These calculated values have been blurred a little, so none is exact

SiGe (F-43m), La interstitial in charge state +3, ordered zinc-blende / approximate r2SCAN (remark: In r2SCAN, at the highest saddle, a mostly empty level lies below the host's valence edge, so the defect may not quite hold this charge there; At the highest saddle the closed shell isn't the lowest electronic state) / activation energy for migration (in all three dimensions): 1.25 eV
WSe2, mobile interstitial Mn, q = +2, bulk 2H, unpaired electrons: 5 / approximate r2SCAN / long-range migration barrier (within the (0 0 1) plane): 0.83 eV
GeO2, interstitial Cl in charge state +1, α-quartz / approximate r2SCAN / migration barrier (along [0 0 1]): 0.97 eV
LaAlO3, interstitially diffusing Sn [+4], rhombohedral / approximate HSE06 (remark: In r2SCAN a form with the displaced host atom further from the guest, or the host further rearranged, lies up to 0.5 eV below the lowest compact form) / energy barrier for diffusion (excluding formation) (in all three dimensions): 2.98 eV
zinc-blende CdTe, Ru(i)^+2, unpaired electrons: 4 / approximate r2SCAN (remark: The search reached its limit of time before it had tried every likely hop, so a lower path is likelier than usual) / rate-limiting migration barrier (in all three dimensions): 0.38 eV
Ti (P63/mmc), Al migration by the vacancy mechanism, hcp, on Ti's site, paired with a vacancy of Ti / approximate r2SCAN / energy barrier for diffusion (excluding formation) (within the (0 0 1) plane): 1.07 eV
SnO2, Sr on the Sn site paired with a Sn vacancy with charge -6, rutile / approximate r2SCAN (remark: The guest and the vacancy have formal charges of one sign, so they may repel, and be kept together only by the definition) / kinetic barrier to long-range diffusion (in all three dimensions): 2.84 eV
In2O3 (Ia-3), interstitially diffusing Ti in charge state +4, bixbyite / approximate HSE06 (remark: In r2SCAN a form with the displaced host atom further from the guest, or the host further rearranged, lies up to 0.2 eV below the lowest compact form) / migration energy (in all three dimensions): 1.37 eV
HfZrO4, interstitially diffusing F, q = -1, ordered ferroelectric / approximate r2SCAN / migration barrier (along [0 0 1]): 1.03 eV
SiO2, interstitially diffusing Ar [0], α-quartz / approximate HSE06 / diffusion barrier (along [0 0 1]): 0.31 eV
C, Au on interstitial sites, q = +1, diamond-cubic / approximate HSE06 / hopping barrier for long-range diffusion (in all three dimensions): 5.05 eV
NiSi2, P_Si + V_Si complex, fluorite-type / approximate r2SCAN / migration barrier (in all three dimensions): 1.51 eV
SrTiO3, +1 state of the Br interstitial, tetragonal / approximate r2SCAN (remark: The lowest form's or the saddle's largest moves, in the smaller cell and then in HSE06, add up to over 0.8 Å, so HSE06's value is less sure) / diffusion barrier (in all three dimensions): 0.99 eV
Y2O3 (Ia-3), interstitial fluorine diffusion, bixbyite, charge -1 / approximate HSE06 / energy barrier for diffusion (excluding formation) (in all three dimensions): 1.91 eV
Nb (Im-3m), B atom at an interstitial site, bcc / approximate r2SCAN / diffusion barrier (in all three dimensions): 0.59 eV
ZnS (F-43m), interstitially diffusing Ga in charge state +1, zinc-blende / approximate r2SCAN / kinetic barrier to long-range diffusion (in all three dimensions): 0.54 eV
InP, Zr in interstitial configuration with charge +4, zinc-blende / approximate HSE06 / long-range migration barrier (in all three dimensions): 2.96 eV
GaN (P63mc), Cr in interstitial configuration [+3], wurtzite, unpaired electrons: 3 / approximate r2SCAN / migration barrier (within the (0 0 1) plane): 1.99 eV
wurtzite AlN, Mo interstitial carrying total charge +2, unpaired electrons: 2 / approximate HSE06 / migration enthalpy (within the (0 0 1) plane): 2.55 eV
rhombohedral LiTaO3, vacancy-mediated C_O (V_O partner) in charge state 0 / approximate r2SCAN (remark: The lowest form's or the saddle's largest moves, in the smaller cell and then in HSE06, add up to over 0.8 Å, so HSE06's value is less sure) / migration barrier (within the (0 0 1) plane): 2.93 eV
hexagonal La2O3, +2 state of Be interstitial / approximate r2SCAN (remark: The lowest form's or the saddle's largest moves, in the smaller cell and then in HSE06, add up to over 0.8 Å, so HSE06's value is less sure) / migration barrier (within the (0 0 1) plane): 0.24 eV
fcc Rh, Au on the Rh site paired with a Rh vacancy / approximate r2SCAN / hopping barrier for long-range diffusion (in all three dimensions): 1.61 eV
HfO2 (P21/c), titanium migration by the interstitial mechanism, monoclinic, charge +4 / approximate HSE06 / migration barrier (along [1 0 1]): 2.32 eV
Al2O3 (R-3c), S migration by the interstitial mechanism, corundum, charge +2 / approximate r2SCAN / kinetic barrier to long-range diffusion (in all three dimensions): 2.2 eV